Surrogate-model predictions

ML-estimated r2SCAN+rVV10 predicts that P63/mmc Ru(10-11) on Fd-3m LaNi2(111) has an interface separation energy of 3.57 J m-2.
ML-estimated r2SCAN+rVV10 predicts that SrGa$_{4}$(112) on top of BaAgP(10$\bar{1}$0) (remark: this method failed a lab check: work of separation) has an interface separation energy of 1.08 J m-2.